Estimates for ideal, clean interfaces

- film of Ti₂O₃(0001) (R3̄c) on V₆C₅(0001) (P3₁12): ML-estimated r²SCAN+rVV10 interface separation energy 3.25 J/m²
- film of Hf(101̄0) (P6₃/mmc) on Co₂B(211) (I4/mcm): ML-estimated r²SCAN+rVV10 interface separation energy 4.74 J/m²
- film of PtSi(101) (Pnma) on Co₂MnSn(111) (Fm3̄m): ML-estimated r²SCAN+rVV10 interface separation energy 3.8 J/m²
- film of V₈N(110) (P4₂/mnm) on TaMoN(001) (P4/nmm): ML-estimated r²SCAN+rVV10 interface separation energy 3.85 J/m²